Estimated by a model fitted to DFT

compound & space group & system & theory & result \\
\hline
beta-Ga2O3 & - & complex of beryllium replacing gallium and iodine replacing oxygen & estimated HSE06 hybrid DFT & pairing energy for Be(Ga)× + I(O)•• → (Be(Ga)-I(O))•• (positive if bound) 2.04 eV \\
beta-Si3N4 & No. 176 & complex of zinc replacing silicon and interstitial silicon & ML-HSE06 hybrid DFT & pairing energy for Zn(Si)′′ + Si(i)× → (Zn(Si)-Si(i))′′ (positive if bound) 0.72 eV \\